Rough figures, taken from calculations and perturbed at random.

Approximate r2SCAN meta-GGA predicts the three-dimensional diffusion barrier (upper limit) for N migration by the interstitial mechanism in SiC (P63mc, 4H, charge 0, unpaired electrons: 1) to be about 3.03 eV.
Property: diffusion activation energy; system: V_Cu-mediated In_Cu diffusion in copper (Fm-3m, fcc); approximate r2SCAN meta-GGA value: about 1.1 eV.
For a complex of Mg incorporated on the In sublattice and C incorporated on the O sublattice (Mg_In–C_O) in bixbyite diindium trioxide (Ia-3) (remark: C_O–Mg_In(+3) has rearranged away from the named sites), the metastable trap level E_t − E_v (4+/3+) expected from approximate HSE06 hybrid DFT is about 1.86 eV.
The value we adopt for the approximate HSE06 hybrid DFT binding energy (neutral defects, positive means attraction) of a complex of F incorporated on the O sublattice and F incorporated on the O sublattice (F_O–F_O) in rock salt magnesium monoxide is 0.71 eV.
We report the approximate r2SCAN meta-GGA three-dimensional migration energy for W_i diffusion in red copper oxide (Pn-3m, cuprite, doubly positive) (remark: At the lowest form or the saddle a carrier is only weakly bound, and spreads over much of the supercell; The lowest form's or the saddle's largest moves, in the smaller cell and then in HSE06, add up to over 0.8 Å, so HSE06's value is less sure) as about 1.29 eV.
The binding energy ((Ga_Mg–Ti_Mg)^{•} formed from Ga_Mg^{•} + Ti_Mg^{×}, positive means attraction) for a complex of Ti incorporated on the Mg sublattice and Ga incorporated on the Mg sublattice (Ti_Mg–Ga_Mg) in magnesium monoxide (Fm-3m), according to approximate PBE0, is about 0.00 eV.
Note on a GdB6 contact on 6H-SiC(000-1) (remark: this method failed its lab check; 4f levels left out): electron Schottky barrier with approximate r2SCAN with HSE06 band edges is about 2.5 eV.
When a complex of N incorporated on the O sublattice and Al incorporated on the Si sublattice (N_O–Al_Si) in zircon-type ZrSiO4 is treated with approximate r2SCAN meta-GGA, the ΔE relative to the closest pair (lowest found, q = -2, d = 4.01 Å) is about -0.5 eV.
Based on approximate r2SCAN meta-GGA, the migration energy along [0 0 1] for Sn_i diffusion in zirconium(IV) silicate (I41/amd, zircon-type, net charge +4) (remark: In r2SCAN a form with the displaced host atom further from the guest, or the host further rearranged, lies up to 0.6 eV below the lowest compact form) is estimated at 0.43 eV.
Within the approximate PBE0 approximation, the trap level E_t − E_v (0/−) for a complex of Ti incorporated on the Al sublattice and Ca incorporated on the Al sublattice (Ti_Al–Ca_Al) in sapphire (aluminum(III) oxide) takes the value about 5.41 eV.
When a complex of an O vacancy and Hf incorporated on the La sublattice (V_O–Hf_La) in A-lanthanum sesquioxide is treated with approximate PBE0, the binding energy ((Hf_La–V_O)^{••} formed from Hf_La^{•} + V_O^{•}, positive means attraction) is 0.4 eV.
Entry for V_Si-mediated As_Si diffusion in carborundum (F-43m, 3C, singly positive) (remark: In r2SCAN the search met a form with two or more host atoms on other elements' sites, 2.7 eV under the path's top; The program warned of excitonic_instability at the lowest form or on the highest hop, so an electronic state may not be the lowest; At the highest saddle the closed shell isn't the lowest electronic state; If the spin changes on the way, to 2 unpaired electrons, the barrier in r2SCAN could be as low as 5.59 eV; If the spin changes on the way, to 2 unpaired electrons, the barrier in HSE06 could be as low as 6.25 eV): approximate HSE06 hybrid DFT three-dimensional migration energy = about 7.23 eV.
This section concerns V_Au-mediated Mg_Au diffusion in gold (Fm-3m, fcc), whose solute-vacancy binding energy (positive = attractive) in approximate r2SCAN meta-GGA is about 0.08 eV.
Within the approximate HSE06 hybrid DFT approximation, the metastable trap level E_t − E_v (0/−) for a complex of F incorporated on the O sublattice and C incorporated on the Al sublattice (F_O–C_Al) in α-aluminum(III) oxide (R-3c) (remark: C_Al–F_O can rearrange into a lower defect) takes the value about 6.76 eV.
In the approximate PBE0 description of a complex of Zr incorporated on the Hf sublattice and Lu incorporated on the Hf sublattice (Zr_Hf–Lu_Hf) in baddeleyite-type hafnium(IV) oxide, the binding energy ((Lu_Hf–Zr_Hf)^{•} formed from Lu_Hf^{•} + Zr_Hf^{×}, positive means attraction) is -0.37 eV.
Checked the approximate r2SCAN meta-GGA three-dimensional diffusion barrier (upper limit) for V_Ta-mediated Cr_Ta diffusion in tantalum(III) nitride (P-6m2, WC-type) and got 4.2 eV.
Method: approximate HSE06 hybrid DFT; property: binding energy ((C_N–O_N)^{••} formed from C_N^{•} + O_N^{•}, positive means attraction); structure: a complex of O incorporated on the N sublattice and C incorporated on the N sublattice (O_N–C_N) in wurtzite aluminium nitride; value: -0.3 eV.
